Machine-learning estimates, not calculations

At the surrogate HSE06 level, As in place of one C atom paired with Sr in place of one Si atom in 3C-SiC shows an energy gain upon As_C(+1) + Sr_Si(+1) → As_C–Sr_Si(+2) of 0.29 eV. According to ML-predicted HSE06, interstitial Cl next to interstitial H in silicon has a binding energy (positive if they attract) (between neutral defects) of 2.15 eV.